ML-r2SCAN with hybrid band edges gives Ca₀.₇Si₀.₃O₁.₃/gallium antimonide (remark: a learned potential made the glass; this method failed a lab check) an electron barrier of 2.5 eV.

ML-r2SCAN with hybrid band edges predicts that Zn₀.₉Ta₀.₁O₀.₇N₀.₃/4H-SiC (remark: a learned potential made the glass; this method failed a lab check) has an electron barrier of -1.6 eV.